These calculated values have been blurred a little, so none is exact

When La on Hf's site next to Y on Hf's site in baddeleyite-type HfO2 is calculated with approximate HSE06 (remark: the host may rearrange around La_Hf–Y_Hf(+1); a lower state of La_Hf–Y_Hf(+1) may be missing; the host may rearrange around La_Hf(+1)), the pair binding energy at total charge +1 is 1.27 eV. When the S_C-Ti_Si complex in 4H-SiC (space group P63mc) is calculated with approximate HSE06, the fixed-charge binding energy (q = +1) is 1.66 eV. When the 1NN complex of a single H interstitial with Ti on the Al sublattice in alpha-Al2O3 (space group R-3c) is calculated with approximate HSE06, the defect-pair binding energy for Ti_Al(+1) + H_i(+1) → Ti_Al–H_i(+2) is -0.64 eV. We ran approximate HSE06 on N occupying one Si site paired with Al occupying one Si site at nearest-neighbour distance in silicon and found that its binding energy (positive if they attract) (between neutral defects) is 1.98 eV. We ran approximate HSE06 on the nearest-neighbour pair of Ti at a site normally held by Zr and Ga at a site normally held by Zr in monoclinic ZrO2 (remark: the host may rearrange around Ga_Zr–Ti_Zr(+2); the host may rearrange around Ga_Zr(+2); the host may rearrange around Ti_Zr(+2)) and found that its binding energy for E_F pinned at the host's own trapped hole's level is 0.28 eV. When Al replacing a Mg atom paired with a Sc_Mg substitution in MgO (space group Fm-3m) is calculated with approximate HSE06, the binding energy with the Fermi level at the valence band's top is -0.35 eV. When a complex of Cl on the Se sublattice and one H atom in an interstitial position at nearest-neighbour separation in 2H-WSe2 is calculated with approximate HSE06, the energy gain upon Cl_Se(0) + H_i(0) + e⁻ → Cl_Se–H_i(-1) is 0.53 eV. We ran approximate HSE06 on a nearest-neighbor pair of a vacancy on the Ga site and an As_N substitution in wurtzite GaN (space group P63mc) (remark: As_N–v_Ga can rearrange into a lower defect) and found that its pair binding energy (As_N(0) + v_Ga(-1) → As_N–v_Ga(-1)) is 3.34 eV. When a complex of a C atom occupying a N site and Si substituting for B in cubic BN is calculated with approximate HSE06, the binding energy for E_F pinned at the valence band's top is 0.23 eV. We ran approximate HSE06 on a N atom occupying a P site paired with a Si_Ga substitution in zinc-blende GaP and found that its stabilization energy of the pair in N_P(0) + Si_Ga(+1) + e⁻ → N_P–Si_Ga(0) is 0.34 eV. When a nearest-neighbor pair of Hf on the Al site and a Ca atom occupying an Al site in wurtzite AlN is calculated with approximate HSE06, the energy lowering upon pairing, Ca_Al(+1) + Hf_Al(+1) → Ca_Al–Hf_Al(+2) is -0.29 eV. We ran approximate HSE06 on interstitial H adjacent to Ti at a site normally held by Si in β-Si3N4 and found that its charge-neutral pair binding energy is 1.34 eV. We ran approximate HSE06 on the Zn-on-Ga substitution directly beside Mg at a site normally held by Ga in beta-Ga2O3 and found that its energy released by the reaction Mg_Ga(-1) + Zn_Ga(0) → Mg_Ga–Zn_Ga(-1) is 0.14 eV. When Ga on In's site next to interstitial F in bixbyite In2O3 is calculated with approximate HSE06 (remark: Ga_In–F_i(+1) can rearrange into a lower defect; Ga_In–F_i(+1) is lower with its parts further apart; Ga_In–F_i can rearrange into a lower defect; F_i(+1) can rearrange into a lower defect; F_i can rearrange into a lower defect), the pair binding energy (Ga_In(0) + F_i(+1) → Ga_In–F_i(+1)) is 0.04 eV. We ran approximate HSE06 on Al on Ge's site next to Bi on Ge's site in Ge-I and found that its binding energy of the pair in charge state 0 is 0.01 eV. We ran approximate HSE06 on the Sn-on-Si substitution and a single O interstitial side by side in alpha-quartz SiO2 (space group P3221) and found that its binding energy when E_F lies at the conduction band's bottom is -0.31 eV. We ran approximate HSE06 on Be on the Ga sublattice with a vacancy left by a missing As atom as its nearest neighbour in CuAu-I ordered InGaAs2 (space group P-4m2) (an ordered alloy) and found that its binding energy (Fermi level at mid-gap) is 0.64 eV. We ran approximate HSE06 on the N_As-V_As complex in zinc-blende GaAs (remark: N_As–v_As can rearrange into a lower defect; v_As can rearrange into a lower defect) and found that its energy lowering upon pairing, N_As(0) + v_As(+3) → N_As–v_As(+3) is 0.2 eV. When Sn in place of one In atom next to a H interstitial in zinc-blende InP is calculated with approximate HSE06, the binding energy (positive if they attract) (Sn_In(+1) + H_i(+1) → Sn_In–H_i(+2)) is -0.26 eV. When a complex of Al in place of one Sn atom and Ta on the Sn site in rutile SnO2 is calculated with approximate HSE06, the binding energy evaluated at the valence band's top is 0.17 eV. We ran approximate HSE06 on N on O's site next to Y on Zr's site in HfZrO4 (space group Pc) (an ordered alloy) and found that its equilibrium binding energy at the conduction band's bottom is -0.09 eV. We ran approximate HSE06 on the 1NN complex of S on the O sublattice with Ga on the Zn sublattice in wurtzite ZnO (space group P63mc) and found that its defect-pair binding energy for Ga_Zn(+1) + S_O(0) → Ga_Zn–S_O(+1) is -0.41 eV. When fluorine replacing an oxygen atom paired with an yttrium atom occupying a titanium site in anatase (TiO2) is calculated with approximate HSE06 (remark: the host may rearrange around Y_Ti(+1)), the binding energy when E_F lies at the host's own trapped hole's level is 0.07 eV.